ML-r²SCAN gives PdInTe in Pca21 a plasma frequency of 2.98 eV.

ML-r²SCAN predicts that Cs3BePdSe in I-4 has a formation energy of -0.61 eV per atom.

ML-r²SCAN predicts that cubic YNiAs (yttrium nickel arsenide) in F4̄3m, No. 216 has a mean linear thermal expansion at 300 K of 12.6 ppm/K.

ML-G0W0 with spin-orbit coupling predicts that monoclinic LaNb₃O₉ (lanthanum niobium oxide) in C2, No. 5 has an estimated band gap of 3.71 eV.

ML-r2SCAN+rVV10 gives SmRh(100) on Cu₃VS₄(100) (remark: this method failed a lab check) a work of separation of 2.28 J/m².

ML-r²SCAN gives the (0001) facet of rhombohedral K₂Sn₂O₃ (potassium tin oxide) in R3̄m, No. 166 an ionization energy of 2.74 eV.

ML-r2SCAN+rVV10 gives antimony(0001) bonded to valentinite-structured antimony trioxide (100) (remark: this method failed a lab check) a work of separation of 0.19 J/m².

ML-HSE06 gives the (101̄0) facet of hexagonal NiSrOS in P6₃mc, No. 186 (from the bulk band edges) an ionization energy of 5.53 eV.

ML-r2SCAN+rVV10 gives ErMg(110) on cubic zirconia(111) (remark: this method failed a lab check) a work of separation of 1.88 J/m².

ML-r²SCAN gives the (1 0 1) facet of tetragonal Np₄Sr₉Ba₃I₆Br₆ in P4/mmm, No. 123 a surface energy of 0.34 J/m².

ML-r2SCAN+rVV10 predicts that orthorhombic MgSr₂SiF₂ in Immm, No. 71 has a formation energy of -2.29 eV per atom.

ML-r²SCAN gives orthorhombic BaRbP₃O₉ in Pnma, No. 62 an electron effective mass of 0.52 electron masses.

ML-r²SCAN predicts that a dilute Pd impurity in Mo (molybdenum) has a heat of solution from its element of 0.95 eV.

ML-r²SCAN gives triclinic Cs₂KYH₆ (cesium potassium yttrium hydride) in P1, No. 1 an electron effective mass of 0.85 electron masses.

ML-r2SCAN+rVV10 gives a-Sn–Ga–Zn–Zr–O (13.3 at.% Sn, 11.8 at.% Ga, 8 at.% Zn, 4.9 at.% Zr and 62 at.% O) (remark: a learned potential made the glass) a density of 5.91 g/cm³.

ML-r²SCAN gives CaSc2Co9 in R-3m a bulk modulus of 133 GPa.